Estimates for ideal, clean interfaces

| Compound | Theory | Remark | Work of separation [J/m²] |
|---|---|---|---|
| Ir(110) on top of Al(100) | ML-r²SCAN+rVV10 | - | 5.44 |
| TiTe2(0001) on top of AlP(100) | ML-r²SCAN+rVV10 | this method failed a lab check: work of separation | 0.37 |
| ThTe(111) on top of YbIn(111) | ML-r²SCAN+rVV10 | - | 2.75 |
| Fm-3m Au(111) on Pm-3m PrB6(111) | ML-r²SCAN+rVV10 | - | 1.85 |
| CrB4(001) on top of LiTl(110) | ML-r²SCAN+rVV10 | - | 1.87 |
| In(101) on top of CdSnP2(101) | ML-r²SCAN+rVV10 | this method failed a lab check: work of separation | 1.04 |
| TiAl3(101) on top of SiO2(100) [I-42d] | ML-r²SCAN+rVV10 | this method failed a lab check: work of separation | 2.47 |
| P3121 BaZnO2(10-10) on P42/mnm TiO2(110) | ML-r²SCAN+rVV10 | - | 2.05 |
| Er(0001) on top of Al(111) | ML-r²SCAN+rVV10 | - | 2.61 |
| Fm-3m YB12(110) on Cmcm CrB(010) | ML-r²SCAN+rVV10 | - | 4.72 |
| Fm-3m Ir2P(111) on Fm-3m Ag(110) | ML-r²SCAN+rVV10 | - | 2.33 |
| Ir(110) on top of Pt3Si(10-1) | ML-r²SCAN+rVV10 | - | 4.41 |